Wherever a method is named below, the value is a machine-learned estimate of what it would give, not a calculation or measurement. Some random noise has been added.

For diamond cubic Si containing the C_i defect attached to a cluster of two Al substituted next to a vacancy (remark: all defects neutral), the interstitial-to-cluster binding energy expected from estimated DFT-HSE06 is about 5.42 eV.
The sequential binding energy (energy with which the preformed neutral cluster holds one further neutral interstitial) that estimated DFT-HSE06 assigns to Pd at an interstitial site attached to a complex of one vacancy and four Ga on adjoining lattice sites in diamond cubic Si (#227) is 2.5 eV.
Evaluating the binding energy of the complex (positive = bound) for neutral defects for the chromium-scandium pair (Cr_Ge–Sc_Si) in zinc-blende Si0.5Ge0.5 (ordered alloy phase) with estimated DFT-HSE06 gives 1.1 eV.
Evaluating the total binding energy for a monovacancy with one Al and one Se substituted in its first shell in diamond cubic Si (Fd-3m) (remark: all defects neutral) with estimated DFT-HSE06 gives 4.6 eV.
Going by estimated DFT-HSE06, the interstitial binding energy (relative to the existing neutral cluster and a distant neutral interstitial, positive if bound) for a vacant site bordered by three Sn in substitutional positions in Si-I after capturing an interstitial Co atom should be about 2.2 eV.
